Estimates, from a fitted model

Columns: ML-estimated thermal conductivity [W/m·K]; ML-estimated formation enthalpy [eV/atom]; ML-estimated Young's modulus [GPa]; ML-estimated shear modulus [GPa]
CuBiPtO [P4/nmm, #129] = 14.9, -0.55, 63, 23
Bi₀.₆Y₁.₄SiO₅ = 2.08, -3.16, 155, 60
Sr₀.₈₀₆₄Ca₀.₂₀₁₆Mg₀.₉₈₄Fe₀.₀₀₅Zn₀.₀₀₃C₂O₆ = 3.29, -2.42, 105, 42
Sb₁.₂₉As₀.₇₁ = 9.6, -0.04, 67, 26
MnHfS₃ = 1.85, -1.48, 78, 32
Ge₃SP₄ = 6.6, -0.17, 65, 27
BaH2C2O4 = 1.66, -1.56, 32.0, 13
Tl₉BiSe₆ = 0.368, -0.34, 32.5, 12
Rh7Si16N12H8 = 13.5, -0.56, 174, 68
V₃CrS₆ = 2.37, -1.10, 123, 51
CaZn₂Be₃Sb₄ = 3.27, -0.27, 70, 28
FePF₆ = 1.60, -2.57, 29.5, 13
CsLi9Te5 = 1.86, -1.19, 37.8, 16
K₂TiTeO₆ = 5.00, -2.21, 225, 90
Y₃AlO₆ [Cmc2₁, #36] = 4.49, -3.83, 189, 72
YbH₃C₃O₆ = 2.84, -1.53, 48.4, 19